ML estimates for real and hypothetical materials:

| Formula | Symmetry | Functional | Predicted VBM–CBM gap [eV] |
|---|---|---|---|
| CuLi2S3Br6O5 | I4/mmm | ML-HSE06 | 2.07 |
| ZrAlSi3AsO12 | P-31m | ML-HSE06 | 5.33 |
| Cu2MnSiS4 | Pmn21 | ML-HSE06 | 2.87 |
| ordered Cs0.6Rb0.4CoF4 | P2_1/m | ML-HSE06 | 3.93 |
| GaCoLa2O6 | Pmma | ML-HSE06 | 3.27 |
| Pd3SnUSeO14 | C2/c | ML-HSE06 | 2.45 |
| Zn2AuPSe4 | I-42m | ML-HSE06 | 1.43 |
| V2AmCaO8 | I-4m2 | ML-HSE06 | 2.26 |
| C22Ag16Cl4CuS18 | P-1 | ML-HSE06 | 0.07 |
| Ag14Cu21Se20 | I-43d | ML-HSE06 | 0.00 |
| MgY2As2Te | P4/nmm | ML-HSE06 | 0.00 |
| ordered Mg0.5Cd0.5Se0.5S0.5 | R3m | ML-HSE06 | 2.27 |